The following values are all machine-learning estimates of the named functional's results, rather than calculations or measurements. Some random noise has been added.

For one Cd atom in place of a host Si atom paired with the Zr_Si substitutional defect at nearest-neighbour distance in Si (Fd-3m), the binding energy (cost of moving the two defects far apart, all species neutral) at the surrogate HSE06 level of theory is 1.2 eV.
For the 1NN complex of Pt at a site normally held by Si with Ta at a site normally held by Si in silicon, we find the surrogate HSE06 binding energy (separated minus paired, all defects neutral) to be 2.0 eV.
For one Nb atom in an interstitial position added to a monovacancy with one P substituted in its first shell in Si (remark: all defects neutral), the binding energy of the added interstitial expected from surrogate HSE06 is about 2.9 eV.
The surrogate HSE06 prediction for the pair binding energy of interstitial Fe paired with the Be_Ge substitutional defect at nearest-neighbour distance in Ge (Fd-3m) (remark: all defects neutral) is 1.8 eV.
We consider Nb substituting for Ge next to Cd at a site normally held by Si in SiGe, ordered as zinc blende (the real alloy is random), for which the surrogate HSE06 association energy (energy released on pairing, with all species neutral) is 0.7 eV.
Surrogate HSE06 puts the incremental interstitial binding energy for one Ta atom in an interstitial position trapped by a vacancy whose nearest neighbours include three In in germanium (remark: all defects neutral) at 1.8 eV.
For the capture energy (drop in energy on adding one neutral interstitial to the neutral cluster) for the Ag interstitial held at the vacancy-centred Bi2V cluster in silicon, the surrogate HSE06 value is 2.94 eV.
What does surrogate HSE06 give for the defect-pair binding energy of the Cl_i defect and Ba occupying one Si site in adjacent positions in the silicon lattice (remark: all defects neutral)? 2.1 eV.
For reference, the surrogate HSE06 pairwise binding energy for a pair of adjacent defects in SiGe (F-43m) comprising B on the Si sublattice and the Cr_Ge substitutional defect (remark: all defects neutral) is 0.5 eV.
The surrogate HSE06 value of the binding energy (separated minus paired, all defects neutral) for silicon containing the Al-on-Si substitution and substitutional vanadium on the Si site as nearest neighbours is 0.4 eV.
Our surrogate HSE06 estimate of the pair binding energy (energy of the isolated neutral defects minus that of the neutral pair) for P occupying one Ge site directly beside one Ta atom in an interstitial position in germanium is 0.6 eV.
For a system consisting of the 1NN complex of an extra Ni atom between lattice sites with a substitutional La atom in germanium, the surrogate HSE06 neutral complex binding energy is 1.96 eV.
The surrogate HSE06 result for the binding energy of the nearest-neighbour pair of substitutional Pd on the Si site and an extra H atom between lattice sites in SiGe (F-43m) (remark: all defects neutral) is about 1.9 eV.
Going by surrogate HSE06, the pair stabilization energy (energy saved by combining two neutral defects into a neutral complex) for Cr at a site normally held by Ge as a nearest neighbour of substitutional B on the Ge site in Ge (Fd-3m) should be -0.1 eV.
